Machine-learning estimates, not calculations

| formula | symmetry | case | theory | remark | result |
|---|---|---|---|---|---|
| ZrO2 | P42/nmc | Mo migration by the interstitial mechanism, tetragonal, charge +4 | ML-r2SCAN | - | kinetic barrier to long-range diffusion 1.99 eV |
| 4H-SiC | - | complex of an arsenic atom occupying a carbon site and the silicon vacancy | estimated HSE06 | - | charge-conserving binding energy for As_C(+1) + v_Si(-4) → As_C–v_Si(-3) 4.03 eV |
| C | Fd-3m | boron substituting for carbon next to silicon on the carbon site | ML-predicted HSE06 | shallow levels aren't counted | 0/-1 level relative to the VBM 1.66 eV |
| CuAu-I ordered InGaAs2 | - | 1NN complex of B occupying one In site with the Li_In substitutional defect, an ordered alloy | ML-predicted HSE06 | - | binding energy (positive if they attract) (Fermi level at the conduction band's bottom) -0.02 eV |
| GaN | - | Mn_Ga bound to a nearest-neighbour Ga vacancy, q = -3, wurtzite | ML-r2SCAN | - | diffusion barrier 2.18 eV |
| crystalline InGaZnO4, with Ga and Zn ordered in rows | - | nearest-neighbor pair of the O vacancy and Sn in place of one Zn atom | surrogate HSE06 | - | binding energy (positive if they attract) (Fermi level at the valence band's top) -1.74 eV |
| polar orthorhombic HfO2 | - | W substituting for Hf and substitutional Li on the Hf site on neighbouring sites | surrogate HSE06 | shallow levels aren't counted | -1/-2 level relative to the VBM 3.66 eV |
| rutile GeO2 | P42/mnm, #136 | pair made of a carbon dopant on an oxygen site and interstitial vanadium | ML-hybrid DFT (HSE06) | - | binding energy of the complex (Fermi level in the middle of the gap, > 0 is attractive) 2.62 eV |
| bixbyite In2O3 | Ia-3 | Ga atom occupying an O site beside F substituting for O | ML-estimated HSE06 | shallow levels aren't counted | energy of the +1/0 transition above the valence band top 1.85 eV |
| rutile (TiO₂) | - | complex formed by Mn in an interstitial position and vanadium in an interstitial position | surrogate DFT-HSE06 | shallow levels aren't counted | transition level above valence band (+3/+2) 2.41 eV |
| zinc-blende CdTe | F-43m | Br_Te-K_i pair | ML-predicted HSE06 | - | binding energy (attraction positive) for Br_Te(+1) + K_i(+1) → Br_Te–K_i(+2) -0.22 eV |
| wurtzite AlN | P63mc | S_N substitution next to Y substituting for Al | ML-HSE06 | shallow levels aren't counted | thermodynamic 0/-1 level above the valence band 5.6 eV |
| aluminium arsenide (AlAs) | - | Ta substituting for Al paired with vanadium at an interstitial site | ML-predicted hybrid DFT (HSE06) | shallow levels aren't counted | transition level above valence band (+1/0) 1.7 eV |
| hexagonal La2O3 | - | complex of Sn replacing a La atom and an extra, interstitial N atom | ML-HSE06 | shallow levels aren't counted | 0/-2 thermodynamic level (from VBM) 3.79 eV |
| cubic Y2O3 | Ia-3 | N at an interstitial site paired with N substituting for O at nearest-neighbour distance | surrogate HSE06 | shallow levels aren't counted | location of ε(-3/-4) above the valence band edge 4.78 eV |
| β-Si3N4 | - | extra, interstitial Si atom beside a Be_Si substitution | ML-HSE06 | shallow levels aren't counted | -2/-4 level, VBM-referenced 5.69 eV |